These calculated values have been blurred a little, so none is exact

{"compound": "m-HfO₂", "system": "Sc-Zr pair (Sc_Hf–Zr_Hf)", "method": "approximate hybrid DFT (HSE06)", "complex binding energy (positive if bound) for Sc_Hf× + Zr_Hf× -> (Sc_Hf–Zr_Hf)× [eV]": -0.07}
{"compound": "diamond cubic Si", "system": "In-Pt pair (In_Si–Pt_Si)", "method": "approximate hybrid DFT (HSE06)", "complex binding energy (positive if bound) for In_Si′ + Pt_Si• -> (In_Si–Pt_Si)× [eV]": 0.71}